{"compound": "Ta(S) alloy at 900 K", "method": "ML-DFT-r2SCAN", "GB segregation free energy [eV]": -2.3}